# Approximate values from a learned model (not first-principles results)

ML-r2SCAN+rVV10 predicts that a film of TiCoSb(100) (F-43m) on CaTe(100) (Fm-3m) has a shortest distance across of 2.61 Å.
ML-r2SCAN+rVV10 predicts that a film of CaO(100) (Fm-3m) on YSi2(001) (I41/amd) has a shortest distance across of 1.78 Å.
ML-r2SCAN+rVV10 gives Fm-3m NaF(100) on Pnnm InS(010) a shortest distance across of 2.70 Å.
ML-r2SCAN+rVV10 gives a film of Ag3PO4(100) (P-43n) on PbZrO3(001) (Pbam) a shortest distance across of 2.13 Å.
ML-r2SCAN+rVV10 gives Fm-3m Cu(111) on Pmmn Cu3Sn(001) a shortest distance across of 2.45 Å.
ML-r2SCAN+rVV10 predicts that a film of Hf(10-10) (P63/mmc) on Rb2CaH4(001) (I4/mmm) has a shortest distance across of 2.02 Å.
ML-r2SCAN+rVV10 gives Fm-3m CsF(100) on P-3m1 CaCd2P2(0001) a shortest distance across of 2.36 Å.
ML-r2SCAN+rVV10 predicts that a film of VB2(10-11) (P6/mmm) on SrMnO3(111) (Pm-3m) has a shortest distance across of 1.43 Å.
ML-r2SCAN+rVV10 gives a film of CaZn2P2(0001) (P-3m1) on CsH(100) (Fm-3m) a shortest distance across of 1.79 Å.
ML-r2SCAN+rVV10 gives a film of CuS(0001) (P63/mmc) on Cr3C2(001) (Pnma) a shortest distance across of 2.17 Å.
ML-r2SCAN+rVV10 predicts that a film of PtGeSe(010) (Pca21) on Ba3TiS5(001) (I4/mcm) has a shortest distance across of 2.46 Å.
ML-r2SCAN+rVV10 gives a film of PtSi(011) (Pnma) on Pr2O3(0001) (P-3m1) a shortest distance across of 1.64 Å.
ML-r2SCAN+rVV10 gives a film of NaCl(100) (Fm-3m) on Bi2MoO6(100) (Pca21) a shortest distance across of 2.30 Å.
ML-r2SCAN+rVV10 gives a film of Ta(110) (Im-3m) on SiTe2(0001) (P-3m1) a shortest distance across of 2.66 Å.
ML-r2SCAN+rVV10 predicts that a film of Ti2O3(0001) (R-3c) on SrMoO4(001) (I41/a) has a shortest distance across of 1.92 Å.
ML-r2SCAN+rVV10 gives a film of ScN(100) (Fm-3m) on Bi4Si3O12(100) (I-43d) a shortest distance across of 1.95 Å.
ML-r2SCAN+rVV10 gives a film of YGe(001) (Cmcm) on CuInSe2(110) (I-42d) a shortest distance across of 2.41 Å.
ML-r2SCAN+rVV10 gives a film of HfS2(0001) (P-3m1) on BAs(110) (F-43m), fit 3 a shortest distance across of 3.27 Å.
ML-r2SCAN+rVV10 predicts that a film of CaMnO3(010) (Pnma) on BaSe(100) (Fm-3m) has a shortest distance across of 2.55 Å.
ML-r2SCAN+rVV10 gives a film of PtP2(100) (Pa-3) on Nd2S3(100) (Pnma) a shortest distance across of 2.16 Å.
ML-r2SCAN+rVV10 gives a film of CaMoO4(001) (I41/a) on Al2O3(0001) (R-3c) a shortest distance across of 1.86 Å.
ML-r2SCAN+rVV10 predicts that a film of SiS2(100) (Ibam) on CaPtO3(010) (Cmcm) has a shortest distance across of 2.82 Å.
ML-r2SCAN+rVV10 gives Pm-3m ZrIr3(100) on Amm2 La4O4Se3(100) a shortest distance across of 2.12 Å.
ML-r2SCAN+rVV10 gives a film of Ba2ZrS4(001) (I4/mmm) on CaF2(110) (Fm-3m) a shortest distance across of 2.65 Å.
ML-r2SCAN+rVV10 gives I41/amd YPO4(100) on Ia-3 Y2O3(110) a shortest distance across of 2.17 Å.
ML-r2SCAN+rVV10 predicts that a film of RuAl(100) (Pm-3m) on SrAg5(10-10) (P6/mmm) has a shortest distance across of 2.62 Å.
ML-r2SCAN+rVV10 gives Im-3m Li(110) on F-43m ZnTe(100) a shortest distance across of 2.59 Å.
ML-r2SCAN+rVV10 predicts that a film of NaInS2(10-11) (R-3m) on CsTe(011) (Immm) has a shortest distance across of 2.99 Å.
ML-r2SCAN+rVV10 predicts that a film of BaI2(100) (Pnma) on ScTaO4(11-1) (P2/c), fit 2 has a shortest distance across of 2.70 Å.
ML-r2SCAN+rVV10 gives a film of SnS(100) (Pnma) on Ba2OTe(001) (P4/nmm), fit 2 a shortest distance across of 3.32 Å.
ML-r2SCAN+rVV10 gives a film of Ba3TiS5(001) (I4/mcm) on ZrO2(100) (Pca21) a shortest distance across of 2.41 Å.
ML-r2SCAN+rVV10 predicts that a film of Pr(0001) (P63/mmc) on Nb5B6(010) (Cmmm) has a shortest distance across of 2.81 Å.